These notes report only estimates from a machine-learned model of what the named methods would give, not calculations or measurements. Some random noise has been added.

The surrogate hybrid DFT (HSE06) functional places the E_bind (isolated defects minus complex) for neutral pair from neutral constituents for a pair made of niobium incorporated on the aluminum sublattice and scandium at an interstitial site (Nb_Al–Scᵢ) in AlN at -0.54 eV.
Based on surrogate hybrid DFT (HSE06), the binding energy (positive if they attract) (between neutral defects) for the oxygen–scandium complex (O$_{Te}$–Sc$_{i}$) in zinc-blende cadmium(II) telluride is estimated at 1.4 eV.
For the pairing energy (energy cost of separating the pair) for neutral pair from neutral constituents for the (Fe_{i} + O_{i}) complex in 4H-carborundum, the surrogate hybrid DFT (HSE06) value is 2.25 eV.
The complex binding energy (positive means attraction) for neutral defects obtained with surrogate hybrid DFT (HSE06) for Cu on Ge's site next to Ru on Ge's site in alpha-quartz GeO2 (P3121) is about 2.86 eV.
The value we adopt for the surrogate hybrid DFT (HSE06) pair binding energy (positive if bound) for neutral pair from neutral constituents of the Be_Ce–Agᵢ complex in fluorite cerium dioxide is 4.7 eV.
Method: surrogate hybrid DFT (HSE06); property: binding energy of the complex (neutral defects, isolated defects minus complex); structure: Zn on B's site next to interstitial Zn in hexagonal BN; value: 6.6 eV.
Modelling the (Bi_C–Ti_Si) defect complex in 4H-carborundum with surrogate hybrid DFT (HSE06), one finds that the binding energy (positive if they attract) (between neutral defects) is 1.4 eV.
What does surrogate hybrid DFT (HSE06) give for the binding energy (positive if they attract) (between neutral defects) of a S atom occupying an O lattice site adjacent to a Si atom occupying a Be lattice site in wurtzite BeO (P6_3mc)? about 0.2 eV.
For the P–Au complex ($\mathrm{P_{O}}$–$\mathrm{Au_{i}}$) in baddeleyite (zirconia), we find the surrogate hybrid DFT (HSE06) binding energy for neutral defects (energy released on pairing) to be 1.73 eV.
The surrogate hybrid DFT (HSE06) binding energy (positive = bound) for neutral defects for the (W$_{i}$–Sc$_{i}$) defect complex in diamond (C) is 5.1 eV.
For a Cd<sub>Ce</sub>-Na<sub>i</sub> pair in ceria (CeO<sub>2</sub>) (#225), the binding energy (positive if they attract) (between neutral defects) at the surrogate hybrid DFT (HSE06) level of theory is 3.1 eV.
Evaluating the E_bind for neutral pair from neutral constituents (positive means attraction) for the boron-hydrogen pair (B_Al–H_i) in zinc blende aluminum arsenide with surrogate hybrid DFT (HSE06) gives about 1.5 eV.
Question: For the Sb_Zn-H_O associate in IGZO (P2/m, ordered mixed crystal), what is the Eb for neutral pair from neutral constituents (energy released on pairing) in surrogate hybrid DFT (HSE06)? Answer: 2.1 eV.
The surrogate hybrid DFT (HSE06) number for the E_b (neutral defects, energy cost of separating the pair) of a complex of a substitutional lithium impurity at the molybdenum site and a substitutional yttrium impurity at the molybdenum site in 2H-MoS2 is about 0.3 eV.
For $\mathrm{S_{O}}$–$\mathrm{V_{Al}}$ in corundum (aluminium oxide), the pair binding energy for neutral pair from neutral constituents (energy cost of separating the pair) at the surrogate hybrid DFT (HSE06) level of theory is about 3.73 eV.
For the Mn-Fe pair (Mn(i)–Fe(Zn)) in zinc telluride, the pair binding energy for neutral defects (positive means attraction) expected from surrogate hybrid DFT (HSE06) is about 1.8 eV.
For Ga on the W sublattice directly beside substitutional Ge on the W site in single-layer WSe2, the neutral-pair binding energy (positive when the pair is more stable than its separate neutral parts) at the surrogate hybrid DFT (HSE06) level of theory is 1.1 eV.
